Machine-learning estimates, not calculations

crystal & system & method & remark & (0/1-) CTL above the VBM [eV] \\
\hline
beta-Ga2O3 & (Mg_Ga–Ba_Ga) defect complex & ML-estimated DFT-HSE06 & shallow levels aren't counted & 1.43 \\